Surrogate-model predictions

IrGe4(0001) (P3121)/Sr2Ge(100) (Pnma) interface | surrogate r²SCAN+rVV10 (remark: this method failed a lab check: work of separation) | work of separation: 1.77 J/m²